Machine-learning estimates, not calculations

{"formula": "Im-3m Ta(100) on Ia-3 Lu2O3(100)", "xc": "ML-predicted r2SCAN+rVV10", "remark": "this method failed a lab check: work of separation", "work per unit area to separate the interface into two free surfaces [J m⁻²]": 1.57}